monoclinic In1 N1 Sr3 (space group C2/m, monoclinic)
functional: ML-r²SCAN+rVV10
shear modulus: 15.4 GPa